Output of a DFT surrogate

Within ML-r2SCAN+rVV10 with HSE06 band edges, the WSi2(110)/single-layer SnS2 junction (remark: this method failed a lab check) is found to have an Ec − EF at the interface of 0.4 eV.

BaLa3Al2 (Pm, monoclinic) was studied in ML-r²SCAN, where its elastic shear modulus equals 17 GPa.

PtIn2 on 3C-SiC(110) was studied in ML-r²SCAN, where its specific interface energy γi equals 2.3 J m⁻².

Co3Nb2O8 (Cmce) was studied in ML-r2SCAN+U, where its E_form equals -2.1 eV atom⁻¹.

the BaxCa1−xSnO3 (x = 0.5)/Sr0.5Ca0.5Zr0.5Ti0.5O3 heterojunction, strained to SrTiO3 (001) was studied in an ML model of a dielectric-dependent hybrid+SOC (remark: this method failed a lab check), where its ΔEv (Ba0.5Ca0.5SnO3 relative to Sr0.5Ca0.5Zr0.5Ti0.5O3) equals -0.5 eV.

Within ML-r2SCAN+rVV10, MgZn2Cl6 (C2/c, monoclinic) is found to have an estimated energy band gap of 4.8 eV.

Within ML-r²SCAN, K5La4Ge4O16Br (I-4, tetragonal) (temp. 300 K) is found to have a lattice thermal conductivity κl in the absence of isotopic disorder of 1.5 W m-1 K-1.

Within ML-r2SCAN, with HSE06's ε∞, Y2V3O9 (P21, monoclinic) is found to have a static dielectric constant of 26.

the Cu2ZnSnS4(001) [I-4]/SiO2(001) [I-42d] interface was studied in ML-r2SCAN+rVV10 (remark: this method failed a lab check), where its W_sep equals 1.4 J m⁻².

The Ge–Ti antisite pair in TiGeO4 (I41md, tetragonal) (charge: 0) was studied in ML-r²SCAN, where its E_f (close antisite pair) equals -0.2 eV.

Within ML-r2SCAN+U+rVV10, CeIBr2 (Amm2, orthorhombic) is found to have an electron effective mass m* of 34 m0.

amorphous zirconium-arsenic (71 at.% Zr and 29 at.% As) was studied in ML-r2SCAN+rVV10 (remark: a learned potential made the glass), where its energy of formation equals -0.8 eV atom⁻¹.